ML-r2SCAN with HSE06's shift gives amorphous Si64B20Al10Ga6 oxynitride with 40% N (remark: a learned potential made the glass; this method failed a lab check) an estimated Tauc gap of 5.10 eV.

ML-r2SCAN with HSE06's shift gives (Y₀.₉₂Al₀.₀₈)₂O₃ glass (remark: a learned potential made the glass; this method failed a lab check) an estimated Tauc gap of 5.26 eV.